Surrogate-model predictions for known or invented materials (not first-principles results)

| Formula | Symmetry | Method | Hole effective mass [mₑ] |
|---|---|---|---|
| SbCoF5 | C2/c, monoclinic | ML-r2SCAN+U | 13 |
| RbBiGeS4 | P21/c, monoclinic | ML-r2SCAN+rVV10 | 2.1 |